Compound	Method	Remark	E_form [eV per atom]
amorphous Si61Ba39 oxide	ML-r2SCAN+rVV10	a learned potential made the glass	-3.16
amorphous CoSiP (atomic ratio Co:Si:P = 75:5:20)	ML-DFT-r2SCAN	a learned potential made the glass	-0.14
amorphous Al–Si–O–N (34.4 at.% Al, 9.1 at.% Si, 30 at.% O and 26.6 at.% N)	ML-r2SCAN+rVV10	a learned potential made the glass	-2.23
amorphous AlSi (atomic ratio Al:Si = 42:58, 2.685 g/cm3)	ML-r2SCAN+rVV10	a learned potential made the glass	0.18
amorphous Sn₁₇.₉In₁₄.₆Ga₄O₆₃.₆	ML-r2SCAN+rVV10	a learned potential made the glass	-1.79
amorphous Ge47Sb23Te30	ML-r2SCAN+rVV10	a learned potential made the glass	0.11
amorphous TiMgH (atomic ratio Ti:Mg:H = 43:6:51, 1.890 g/cm3)	ML-r2SCAN+rVV10	a learned potential made the glass	-0.38
amorphous AlTeS (atomic ratio Al:Te:S = 56:28:16)	ML-r2SCAN+rVV10	a learned potential made the glass	-0.45